Estimated by a model fitted to DFT

| crystal | symmetry | case | functional | remark | result |
|---|---|---|---|---|---|
| cubic diamond (C) | - | germanium substitutional next to a cobalt interstitial | ML-estimated HSE06 | shallow levels aren't counted | transition level above valence band (0/-1) 4.41 eV |
| tetragonal rutile SnO2 | - | chromium interstitial next to a fluorine interstitial | estimated HSE06 | shallow levels aren't counted | transition level above valence band (+2/+1) 1.86 eV |
| InGaZnO4 | P2/m, No. 10 | zinc-on-gallium antisite defect next to a zinc-on-oxygen antisite defect, an ordered alloy | surrogate HSE06 | shallow levels aren't counted | transition level above valence band (+3/+1) 1.72 eV |
| polar orthorhombic HfO2 | Pca21, No. 29 | calcium replacing hafnium next to strontium replacing hafnium | ML-estimated HSE06 | shallow levels aren't counted | transition level above valence band (-2/-4) 1.81 eV |
| hexagonal La2O3 | P-3m1 | Ni on La's site next to Ti on La's site | ML-estimated HSE06 | shallow levels aren't counted | transition level above valence band (+1/0) 1.11 eV |
| fluorite CaF2 | - | chlorine replacing fluorine next to oxygen replacing fluorine | ML-HSE06 | shallow levels aren't counted | transition level above valence band (+1/0) 2.97 eV |
| CdTe | - | germanium replacing cadmium next to a vanadium interstitial | estimated HSE06 | shallow levels aren't counted | transition level above valence band (+1/0) 1.42 eV |
| HfZrO4 | Pc | Ba on Zr's site next to La on Hf's site, an ordered alloy | ML-predicted HSE06 | shallow levels aren't counted | transition level above valence band (+1/0) 0.66 eV |
| Ge | - | carbon substitutional next to a vanadium interstitial | surrogate HSE06 | shallow levels aren't counted | transition level above valence band (+1/0) 0.49 eV |
| Si | - | silver substitutional next to a tin substitutional | surrogate HSE06 | shallow levels aren't counted | transition level above valence band (+1/0) 0.2 eV |
| GaAs | - | gallium-on-arsenic antisite defect next to a vanadium interstitial | ML-HSE06 | shallow levels aren't counted | transition level above valence band (0/-1) 0.97 eV |
| β-Si3N4 | P63/m | C on N's site next to Zr on Si's site | ML-HSE06 | shallow levels aren't counted | transition level above valence band (0/-1) 1.87 eV |
| zinc-blende InP | F-43m | Cu on In's site next to a vacancy of In | estimated HSE06 | shallow levels aren't counted | transition level above valence band (0/-1) 0.44 eV |
| monoclinic ZrO2 | P21/c | Ga on O's site next to interstitial C | ML-HSE06 | shallow levels aren't counted | transition level above valence band (+3/+1) 2.78 eV |
| cubic Sc2O3 | Ia-3 | Al on Sc's site next to Y on Sc's site | ML-HSE06 | shallow levels aren't counted | transition level above valence band (0/-1) 5.6 eV |
| rutile TiO2 | P42/mnm | Sc on Ti's site next to interstitial N | ML-HSE06 | shallow levels aren't counted | transition level above valence band (+3/+2) 0.52 eV |
| MgO | Fm-3m | vacancy of O next to a vacancy of O | ML-predicted HSE06 | shallow levels aren't counted | transition level above valence band (+3/+2) 2.14 eV |
| low quartz (SiO2) | - | magnesium replacing silicon next to a sodium interstitial | surrogate HSE06 | shallow levels aren't counted | transition level above valence band (+2/+1) 0.28 eV |
| wurtzite BeO | - | titanium replacing beryllium next to zirconium replacing beryllium | ML-HSE06 | shallow levels aren't counted | transition level above valence band (+1/0) 6.18 eV |
| zircon (ZrSiO4) | - | indium replacing silicon next to a fluorine interstitial | estimated HSE06 | shallow levels aren't counted | transition level above valence band (0/-1) 1.34 eV |
| GaN | - | rhenium replacing gallium next to a nitrogen vacancy defect | surrogate HSE06 | shallow levels aren't counted | transition level above valence band (+2/+1) 1.55 eV |
| rutile GeO2 | - | tin replacing germanium next to a germanium vacancy defect | ML-estimated HSE06 | shallow levels aren't counted | transition level above valence band (-2/-3) 1.82 eV |
| cubic Y2O3 | Ia-3 | Lu on Y's site next to Zn on Y's site | ML-estimated HSE06 | shallow levels aren't counted | transition level above valence band (0/-1) 1.1 eV |
| HfSiO4 | I41/amd | Fe on Si's site next to Lu on Hf's site | surrogate HSE06 | shallow levels aren't counted | transition level above valence band (0/-1) 1.47 eV |
| rhombohedral LaAlO3 | R-3c, No. 167 | molybdenum replacing aluminum next to molybdenum replacing aluminum | ML-predicted HSE06 | shallow levels aren't counted | transition level above valence band (+4/+3) 2.58 eV |
| 4H-SiC | P63mc | F on C's site next to Pd on C's site | ML-estimated HSE06 | shallow levels aren't counted | transition level above valence band (+1/0) 1.72 eV |
| AlN | - | lithium replacing aluminum next to manganese replacing aluminum | estimated HSE06 | shallow levels aren't counted | transition level above valence band (+1/0) 0.75 eV |
| ZnO | - | bromine replacing oxygen next to phosphorus replacing zinc | ML-predicted HSE06 | shallow levels aren't counted | transition level above valence band (+4/+2) 1.15 eV |
| cubic In2O3 | - | silver replacing indium next to gallium replacing indium | ML-predicted HSE06 | shallow levels aren't counted | transition level above valence band (-1/-2) 1.57 eV |
| theta-Al2O3 | - | lithium replacing aluminum next to nitrogen replacing oxygen | ML-HSE06 | shallow levels aren't counted | transition level above valence band (-1/-2) 2.89 eV |
| tetragonal SrTiO3 | I4/mcm | Al on Ti's site next to Mg on Ti's site | estimated HSE06 | shallow levels aren't counted | transition level above valence band (-1/-3) 0.9 eV |
| beta-Ga2O3 | C2/m | vacancy of O next to interstitial F | ML-HSE06 | shallow levels aren't counted | transition level above valence band (+1/-1) 3.46 eV |